Estimated by a model fitted to DFT

PtSn2 (110)/tetragonal YSi2 (101) was studied in ML-r²SCAN+rVV10, where its W_sep equals 1.47 J m-2.

Pt2Si (100)/NiFe2O4 (100) [spinel (110)] was studied in ML-r²SCAN+rVV10 (remark: this method failed a lab check: work of separation), where its W_sep equals 1.69 J m-2.

Within ML-r²SCAN+rVV10, Mg (10-10)/cubic ZrO2 (111) (remark: this method failed a lab check: work of separation) is found to have a W_sep of 0.83 J m-2.

NbGa3 (101)/Zr2Ni (211) was studied in ML-r²SCAN+rVV10, where its W_sep equals 3.6 J m-2.

Within ML-r²SCAN+rVV10, PdAs2 (110)/TaAs (101) is found to have a W_sep of 2.68 J m-2.

I4/mcm Zr2Si(101) on P-62m Pt2Ge(10-10) was studied in ML-r²SCAN+rVV10, where its W_sep equals 4.36 J m-2.

Within ML-r²SCAN+rVV10, P42/nmc ZrO2(001) on C2/m ZnV2O6(001) is found to have a W_sep of 1.31 J m-2.

Within ML-r²SCAN+rVV10, Cmcm CaTi2O4(001) on Fm-3m Th(100) is found to have a W_sep of 1.75 J m-2.

CuAu (110)/TiGa3 (112) was studied in ML-r²SCAN+rVV10, where its W_sep equals 2.54 J m-2.

ScSe (100)/Co2FeAl (110) was studied in ML-r²SCAN+rVV10, where its W_sep equals 2.27 J m-2.

Pt (001) on top of NaTaO3 (010) was studied in ML-r²SCAN+rVV10 (remark: this method failed a lab check: a work of adhesion's change between two substrates), where its W_sep equals 0.98 J m-2.

Within ML-r²SCAN+rVV10, SiSe2 (010)/InPS4 (100) is found to have a W_sep of 0.15 J m-2.